Sr7CaAl4Zn16Au12 (space group P-4m2) by ML-r2SCAN meta-GGA => plasma frequency ωp 4.3 eV
SrIn3Sn (space group Cmcm) by ML-r2SCAN meta-GGA => plasma frequency ωp 4.6 eV
Lu8C7 (space group Fm-3m) by ML-r2SCAN meta-GGA => r2SCAN plasma frequency 1.9 eV
BaZnHgSbW (space group Immm) by ML-r2SCAN meta-GGA => plasma frequency ωp 3.3 eV